Estimates, from a fitted model

# ML-estimated formation energy [eV atom⁻¹]
Th-Ag compound Th₃Ag: -0.12
PuGa4: -0.43
GeO₄Pu: -2.75
Pu-Co compound Pu₅Co₃: -0.19
plutonium carbide (PuC₂): -0.21
K4NpO5: -2.39
PoS₂: -0.05
HfTh2: -0.12
Ag4UO5: -1.42
cubic potassium sodium plutonium iodide (K₂NaPuI₆) (#225): -1.55
Ag2UO4: -1.97
strontium plutonium oxide (SrPuO₃): -3.45
rubidium americium chloride (Rb₃Am₂Cl₉): -2.38
Tm-Am-Mg compound TmAm₃Mg: -0.10
TbUNbAg₄O₉: -2.17
PaB: -0.58